The following values are all machine-learning estimates of the named functional's results, rather than calculations or measurements. Some random noise has been added.

According to ML-predicted DFT-HSE06, the complex binding energy (neutral pair from neutral constituents, positive means attraction) for Au on Ti's site next to P on O's site in anatase TiO2 (I41/amd) equals 2.77 eV.
In the ML-predicted DFT-HSE06 description of a complex of a vacant sulfur site and hafnium substituting for molybdenum (Va(S)–Hf(Mo)) in 2H-MoS2, the binding energy E_b (neutral defects, isolated defects minus complex) is 0.91 eV.
For a system consisting of interstitial nickel complexed with a vanadium-for-zirconium substitution in baddeleyite (ZrO2), the ML-predicted DFT-HSE06 association energy (neutral pair from neutral constituents, positive if bound) is about 0.5 eV.
Next is interstitial vanadium next to interstitial Zr in 2H-WSe2 (P63/mmc), where ML-predicted DFT-HSE06 puts the binding energy (positive if they attract) (between neutral defects) at 1.73 eV.
